In place of calculations or measurements, all entries below give a machine-learned model's estimate of what the named method would yield. Some random noise has been added.

Here the pair binding energy (energy of the isolated neutral defects minus that of the neutral pair) for the first-neighbour pair formed by one Te atom in place of a host O atom and a single Ag atom replacing Y in bixbyite Y2O3 is given by estimated HSE06 as 3.0 eV.
For a single Al interstitial immediately neighbouring the Zn-on-W substitution in bulk 2H-WSe2, we find the estimated HSE06 pair binding strength (energy by which the neutral pair lies below its separate neutral constituents) to be 2.8 eV.
Our estimated HSE06 estimate of the pair dissociation energy (energy needed to split the neutral pair into isolated neutral defects) for SrTiO3 with substitutional Br on the O site sitting right next to Ge substituting for Ti is about 0.82 eV.
As for a pair of adjacent defects in HfO2 (P21/c) comprising the Br_O substitutional defect and the P-on-Hf substitution, the binding energy (separated minus paired, all defects neutral) with estimated HSE06 comes out at about 1.62 eV.
[estimated HSE06] The pair binding energy (neutral charge states, negative if unbound) for Cl occupying one C site immediately neighbouring the Ru interstitial in 3C-SiC is 2.43 eV.
